Estimated by a model fitted to DFT

According to ML-estimated r2SCAN+rVV10, Ca(110) [Fm3̄m] with a V₃Sb(110) [Pm3̄n] overlayer has an ideal work of separation of 2.29 J m⁻².